Mg3MnCo6Ir5Au9 (P6/mmm) by ML-DFT (r2SCAN) => predicted bandgap 0.00 eV
amorphous Sm0.9Ta0.1O1.6 on GaN by ML-r²SCAN with hybrid band edges (remark: a learned potential made the glass; this method failed a lab check; 4f levels left out) => CBO (Sm₀.₉Ta₀.₁O₁.₆ relative to GaN) 1.40 eV
TeO2 (P212121), Cl on Te's site, in the growth that favours it most by ML-r²SCAN with HSE06 band edges (remark: further charges may be stable) => E_form (EF at midgap) 2.38 eV
V₅C₆ (#193), C vacancy diffusion, path: the easiest by ML-r²SCAN on a learned potential's paths => migration barrier 2.08 eV
Y₁₀Pb₅C₃N₂ (#160) by ML-DFT (r2SCAN) => G 52 GPa
Sn₀.₅₁In₀.₄₉O₁.₇₅₅ glass by ML-DFT (r2SCAN) (remark: a learned potential made the glass) => zero-frequency dielectric constant 15.5
KNdTe₂ (#166), V(Te), in the growth regime where the defect forms most readily by ML-r²SCAN+rVV10 with HSE06 band edges (remark: further charges may be stable) => E_form (EF at midgap) 0.34 eV
I4/mcm FeSn2(100) on P42/mnm SnO2(100) by ML-r²SCAN+rVV10 with HSE06 band edges (remark: this method failed a lab check) => φBn -0.35 eV